amorphous B2O3-SiO2-Y2O3-ZnO (29.7 mol% SiO2, 14.1 mol% ZnO and 11.7 mol% Y2O3, balance B2O3) / ML-r2SCAN with HSE06's shift (remark: a learned potential made the glass; this method failed a lab check) / estimated Tauc gap energy E_T 6.47 eV
amorphous Y2O3-ZrO2-Ta2O5 (35.6 mol% Y2O3 and 15.9 mol% Ta2O5, balance ZrO2) / ML-r2SCAN with HSE06's shift (remark: a learned potential made the glass; this method failed a lab check) / estimated Tauc gap energy E_T 5.04 eV